## amorphous Si41Sr27Mg23Ti9 oxynitride with 34% N
ML-r²SCAN results
remark: a learned potential made the glass
predicted gap with tail states: 2.62 eV

## a-La2O3-SiO2-Sc2O3 (34.8 mol% La2O3 and 16.7 mol% Sc2O3, balance SiO2)
ML-HSE results
remark: a learned potential made the glass
predicted gap with tail states: 5.51 eV

## a-Sc2O3-SiO2-Al2O3 (35.6 mol% Sc2O3 and 15.9 mol% Al2O3, balance SiO2)
ML-HSE results
remark: a learned potential made the glass
predicted gap with tail states: 5.48 eV

## a-Se25Ga21Te21Ge17As16
ML-r²SCAN+D3 results
remark: a learned potential made the glass
predicted gap without tail states: 1.40 eV

## a-S79Ge12Ga9
ML-r²SCAN+D3 results
remark: a learned potential made the glass
predicted gap without tail states: 1.98 eV

## a-Te80Ga13Ge7
ML-r²SCAN+D3 results
remark: a learned potential made the glass
predicted gap without tail states: 0.91 eV

## a-Si0.78Ti0.22O1.26N0.49
ML-HSE results
remark: a learned potential made the glass
predicted gap with tail states: 3.10 eV

## a-Ge37Te25As20Se18
ML-r²SCAN+D3 results
remark: a learned potential made the glass
predicted gap without tail states: 1.12 eV

## a-Se64Ge19As17
ML-HSE results
remark: a learned potential made the glass
predicted gap without tail states: 2.33 eV

## a-As45Te39Al16
ML-r²SCAN+D3 results
remark: a learned potential made the glass
predicted gap without tail states: 1.23 eV

## a-SiO2-Y2O3-TiO2 (14.9 mol% Y2O3 and 14.9 mol% TiO2, balance SiO2)
ML-r²SCAN results
remark: a learned potential made the glass
predicted gap with tail states: 3.42 eV

## a-Ge0.25Te0.75
ML-HSE results
remark: a learned potential made the glass
predicted gap without tail states: 1.23 eV

## a-S82Te8As7Se3
ML-r²SCAN+D3 results
remark: a learned potential made the glass
predicted gap without tail states: 1.92 eV

## amorphous Mg64Si30La6 oxynitride with 37% N
ML-HSE results
remark: a learned potential made the glass
predicted gap with tail states: 3.65 eV

## a-Te62As31Ge7
ML-HSE results
remark: a learned potential made the glass
predicted gap without tail states: 1.33 eV

## a-Mg0.51Si0.49O1.26N0.16
ML-HSE results
remark: a learned potential made the glass
predicted gap with tail states: 4.57 eV